# Approximate values from a learned model (not simulated directly)

When the (111) surface of HfFe4Zn intermetallic (F-43m, no. 216) is calculated with ML-PBEsol, the electron work function is 4.45 eV.
We ran ML-r2SCAN+rVV10 on amorphous As–Te–Se (33 at.% As, 22 at.% Te and 45 at.% Se) (remark: a learned potential made the glass) and found that its mass density is 4.78 g/cm3.
We ran ML-r²SCAN on RhCd4 intermetallic (Im-3m, no. 229) and found that its predicted Eg is 0.00 eV.
We ran ML-HSE06 on K2PaS6Sn2Tl (P-1, no. 2) and found that its predicted Eg is 2.10 eV.
When the neutral In vacancy in Fr2In2YbSe4 (francium indium ytterbium selenide) (P-1, no. 2) (In-rich limit) is calculated with ML-r²SCAN, the ΔEf is 0.64 eV.
When the iridium (110)/monolayer bismuth oxychloride junction is calculated with ML-r2SCAN+rVV10 with HSE06 band edges (remark: this method failed a lab check), the electron barrier height is -0.23 eV.
When CdZn3Te4 (cadmium zinc telluride) (P-4m2, no. 115) is calculated with ML-r2SCAN+rVV10, the mh* is 0.55 m_e.
When an isolated La solute atom in Pd is calculated with ML-r²SCAN, the solution energy E_sol (elemental solute reference) is -2.61 eV.